# A fitted model's guesses for possibly hypothetical materials (not calculations)

ML-r²SCAN+rVV10 run on C7H19Cl2IrOP2 (space group Pc) finished: calculated density = 2.19 g/cc
ML-DFT (r2SCAN) run on TaBe12Co2B6Ru (space group P31m) finished: energy of cohesion = 5.08 eV per atom
ML-DFT (r2SCAN) run on strontium copper aluminum germanide SrCuAl2Ge2 (space group P-3m1) finished: ρ × λ (best axis) = 17.0 ×10⁻¹⁶ Ω m²
ML-DFT (r2SCAN) run on SrAuPt2Al2 (space group P-3m1) finished: SOC-corrected formation energy = -0.91 eV per atom